# Machine-learning estimates for possibly hypothetical materials (not simulated directly)

orthorhombic Cu23Te14Se3S7 (Imm2) was studied in ML-r²SCAN, where its elastic constant (C11) equals 90 GPa.